Machine-learning estimates, not calculations

Crystal & Space group & Case & Method & Remark & Result \\
\hline
β-silicon nitride & - & Lu–Y defect pair (Lu_Si–Y_Si) & ML-predicted HSE & - & binding energy of the complex for neutral defects (positive if bound) 0.52 eV \\
h-boron nitride & - & O–F defect pair (O_N–F_i) & ML-predicted HSE & - & binding energy of the complex for (O_N-F_i)^{0} from O_N^{1+} + F_i^{1-} (positive if bound) 2.54 eV \\
sapphire (alumina) & - & Fe–Zr defect pair (Fe_Al–Zr_Al) & ML-estimated HSE & shallow levels aren't counted & (2+/1+) level relative to the valence band maximum 0.74 eV \\
diamond cubic Si & Fd-3m & P on Si's site next to interstitial vanadium (V, which isn't a vacancy) & ML-HSE & - & binding energy of the complex for neutral defects (positive if bound) 0.51 eV \\